Values estimated by a neural network (not simulated directly)

| Compound | Symmetry | System | Functional | Remark | Result |
|---|---|---|---|---|---|
| BiNbBa2P | Pmmn | - | ML-r2SCAN+rVV10 | - | ωp 2.61 eV |
| KBS3 | P21/c | - | ML-r2SCAN | - | ε∞ 3.80 |
| Cr3Bi2O12 | I4/m | - | ML-r2SCAN+rVV10 | - | predicted band gap Eg 1.99 eV |
| Hg0.0625Cd0.375Mg0.5625S/MgS on Cd0.4375Mg0.5625S(001) | - | - | ML-HSE06 + SOC | this method failed a lab check | barrier height for holes going from the first layer to the second layer 0.50 eV |
| InGaSb2(100) [zincblende (110)]/BaAgP(11-20) heterointerface | - | - | ML-r2SCAN+rVV10 with HSE06 band edges | - | barrier height for holes going from the film to the substrate 0.13 eV |
| NaNd(SeO4)2 | P-1 | - | ML-r2SCAN | 4f levels left out | predicted band gap Eg 4.45 eV |
| RuRb2CsO4 | I-4m2 | - | ML-HSE06 | - | predicted band gap Eg 1.93 eV |
| LaB6(111)/Zn2PN3(100) | - | - | ML-r2SCAN+rVV10 | this method failed a lab check | work of separation per unit area 1.22 J m⁻² |
| Pt5Se4(001)/tetragonal ZrO2(101) interface | - | - | ML-r2SCAN+rVV10 with HSE06 band edges | this method failed a lab check | Schottky barrier Φn 2.54 eV |
| double-layer Cu2S | - | - | ML-r2SCAN+rVV10 | this method failed a lab check | separation energy per unit area 0.403 J m⁻² |
| Li2CrO3 | Cc | (010) surface | ML-r2SCAN | - | valence band maximum below the vacuum level 4.04 eV |
| InMg3N3 | R-3m | - | ML-r2SCAN | - | static k value 17.8 |
| amorphous Hf77Lu12Al11 oxide | - | - | ML-r2SCAN+rVV10 | a learned potential made the glass | mass density (ρ) 8.96 g cm⁻³ |
| interface between Bi(0001) and ZnTiO3(0001) (ilmenite structure) | - | - | ML-r2SCAN+rVV10 with HSE06 band edges | - | Schottky barrier Φn 2.25 eV |
| interface between Ir(001) and NaTaO3(120) (orthorhombic perovskite structure) | - | - | ML-r2SCAN+rVV10 with HSE06 band edges | - | Schottky barrier Φn 0.86 eV |
| junction between β-In0.5Al1.5O3 and β-AlGaO3, coherently strained to (−201)-oriented β-Al0.25In0.25Ga1.5O3 | - | - | an ML model of a dielectric-dependent hybrid + SOC | this method failed a lab check | barrier height for electrons going from the first layer to the second layer -0.24 eV |